Estimates, from a fitted model

# ML-estimated band gap [electron volts]; ML-estimated Debye temperature [K]; ML-estimated formation enthalpy [eV/atom]; ML-estimated Young modulus [GPa]; ML-estimated thermal conductivity [W/(m K)]
CHO0.5S0.5 | 3.43 252 -0.25 15 2.6
Ge0.32Sn0.68Bi6Te10 | 0.20 152 -0.20 47 0.8
Sr3Te2MoO9 | 3.32 293 -2.32 70 1.3
trigonal Bi2WS6 (No. 156) | 1.13 198 -0.44 51 1.9
tetragonal CaCu2Bi2O6 (No. 139) | 1.50 293 -1.48 90 2.2
NiO0.93F0.07 | 3.83 583 -1.31 220 17
Sm2Ag2GeO6 | 3.00 323 -2.32 110 1.6
Cs2NaInBr6 | 3.53 147 -1.70 24 0.57
K3Ho8.94In0.06B8O27 | 5.88 429 -3.32 130 2.5
RbLu(TeO3)2 | 3.71 229 -2.03 52 1.3
tetragonal Ho0.96Er0.04VO4 (No. 141) | 3.77 421 -3.20 140 7.5
EuCa0.96Cd0.04SbF | 1.16 229 -2.40 63 1.6
CsMg2Nb3O10 | 3.74 412 -2.89 130 1.5
Lu0.12Cr0.88VO4 | 2.57 514 -2.44 140 5.3
Imma La0.9Ti1.1N0.66O2.28 | 1.77 494 -3.12 230 2.8
SeI4 | 1.20 103 0.03 14 0.62
Si0.99Ge0.01O2 | 8.63 578 -3.14 90 5.7
CsFeP1.94V0.06O7 | 2.40 417 -2.39 100 2.7
RbAg2SeS6 | 2.24 183 -0.32 28 0.49
Be0.97Mg0.03Te | 2.87 326 -0.50 90 29
Cs2AgBiBr2.2I3.8 | 2.05 123 -1.08 22 0.29
ZnO0.5Te0.5 | 1.59 253 -1.07 72 3.3
Zn2Si0.96Ge0.04O4 | 5.53 439 -2.42 100 6.5
CdB2Se4 | 2.86 258 -0.37 71 2.5